Machine-learning estimates, not calculations

When Lu on Zr's site next to a vacancy of O in monoclinic ZrO2 (space group P21/c) is calculated with ML-predicted HSE06, the pair binding energy (E_F at the CBM, positive = bound) is -0.26 eV.
We ran ML-estimated HSE06 on substitutional sulfur on the oxygen site paired with an interstitial hydrogen atom in MgO and found that its pair binding energy (E_F at the VBM, positive = bound) is -0.52 eV.
We ran ML-HSE06 on substitutional gallium on the yttrium site paired with a vacant yttrium site in cubic Y2O3 (space group Ia-3) and found that its pair binding energy (Ga_Y⁰ + Va_Y³⁻ → (Ga_Y–Va_Y)³⁻, positive = bound) is 0.42 eV.
We ran estimated HSE06 on Se on O's site next to Te on O's site in α-quartz SiO2 (space group P3221) and found that its pair binding energy (Se_O⁰ + Te_O⁺ → (Se_O–Te_O)⁺, positive = bound) is 0.89 eV.
We ran estimated HSE06 on Ca on Si's site next to interstitial H in diamond cubic Si (space group Fd-3m) and found that its pair binding energy (Ca_Si⁻ + H_i⁺ → (Ca_Si–H_i)⁰, positive = bound) is 1.55 eV.
We ran ML-HSE06 on substitutional niobium on the hafnium site paired with substitutional sulfur on the oxygen site in ferroelectric orthorhombic HfO2 and found that its pair binding energy (Nb_Hf²⁻ + S_O⁰ → (Nb_Hf–S_O)²⁻, positive = bound) is 0.97 eV.
We ran ML-predicted HSE06 on substitutional carbon on the aluminum site paired with substitutional indium on the aluminum site in theta-Al2O3 and found that its pair binding energy (C_Al⁺ + In_Al⁰ → (C_Al–In_Al)⁺, positive = bound) is 0.23 eV.
When substitutional bismuth on the carbon site paired with substitutional yttrium on the carbon site in 4H-SiC is calculated with ML-HSE06, the pair binding energy (Bi_C⁺ + Y_C⁺ → (Bi_C–Y_C)²⁺, positive = bound) is 0.71 eV.
When Mg on C's site next to interstitial Ni in C (space group Fd-3m) is calculated with ML-estimated HSE06, the pair binding energy (E_F at the CBM, positive = bound) is 0.92 eV.
We ran ML-predicted HSE06 on substitutional lithium on the zirconium site paired with interstitial zirconium in HfZrO4 (space group Pc) (modeled as an ordered alloy) and found that its pair binding energy (Li_Zr³⁻ + Zr_i⁰ → (Li_Zr–Zr_i)³⁻, positive = bound) is 0.91 eV.
We ran ML-predicted HSE06 on Cl on O's site next to Sc on La's site in rhombohedral LaAlO3 (space group R-3c) and found that its pair binding energy (E_F at the CBM, positive = bound) is 0.48 eV.
We ran ML-estimated HSE06 on substitutional tin on the aluminum site paired with a vacant nitrogen site in AlN and found that its pair binding energy (Sn_Al⁻ + Va_N⁰ → (Sn_Al–Va_N)⁻, positive = bound) is 2.95 eV.
When substitutional yttrium on the molybdenum site paired with an interstitial cobalt atom in 2H-MoS2 (space group P63/mmc) is calculated with ML-estimated HSE06, the pair binding energy (Y_Mo²⁻ + Co_i⁺ → (Y_Mo–Co_i)⁻, positive = bound) is 1.04 eV.
When substitutional indium on the titanium site paired with an interstitial manganese atom in anatase TiO2 (space group I41/amd) is calculated with surrogate HSE06, the pair binding energy (In_Ti⁻ + Mn_i³⁺ → (In_Ti–Mn_i)²⁺, positive = bound) is 0.53 eV.
We ran ML-estimated HSE06 on C on La's site next to C on O's site in hexagonal La2O3 (space group P-3m1) and found that its pair binding energy (C_La⁻ + C_O²⁻ → (C_La–C_O)³⁻, positive = bound) is 2.73 eV.
When substitutional carbon on the oxygen site paired with interstitial oxygen in β-Ga2O3 (space group C2/m) is calculated with surrogate HSE06, the pair binding energy (neutral defects, positive = bound) is 2.03 eV.
We ran estimated HSE06 on substitutional boron on the hafnium site paired with substitutional potassium on the hafnium site in zircon-type HfSiO4 and found that its pair binding energy (neutral defects, positive = bound) is 2.22 eV.
When chromium on a lattice site paired with titanium on a lattice site in Ge is calculated with ML-estimated HSE06, the pair binding energy (Cr_Ge⁰ + Ti_Ge⁰ → (Cr_Ge–Ti_Ge)⁰, positive = bound) is 0.16 eV.
We ran estimated HSE06 on Al on In's site next to Nb on In's site in zinc-blende InP (space group F-43m) and found that its pair binding energy (Al_In⁰ + Nb_In²⁺ → (Al_In–Nb_In)²⁺, positive = bound) is -0.06 eV.
We ran estimated HSE06 on an interstitial nickel atom paired with interstitial zinc in ZnO and found that its pair binding energy (E_F at the CBM, positive = bound) is 0.47 eV.
When substitutional gallium on the nitrogen site paired with an interstitial hydrogen atom in c-BN is calculated with estimated HSE06, the pair binding energy (E_F at the VBM, positive = bound) is -0.29 eV.
We ran ML-estimated HSE06 on substitutional phosphorus on the nitrogen site paired with an interstitial copper atom in GaN and found that its pair binding energy (P_N⁰ + Cu_i⁺ → (P_N–Cu_i)⁺, positive = bound) is 0.31 eV.
When substitutional lithium on the gallium site paired with an interstitial potassium atom in InGaZnO4 (space group P2/m) (modeled as an ordered alloy) is calculated with ML-estimated HSE06, the pair binding energy (neutral defects, positive = bound) is 3.14 eV.
We ran surrogate HSE06 on Ti on Si's site next to interstitial C in β-Si3N4 (space group P63/m) and found that its pair binding energy (E_F at the CBM, positive = bound) is -0.57 eV.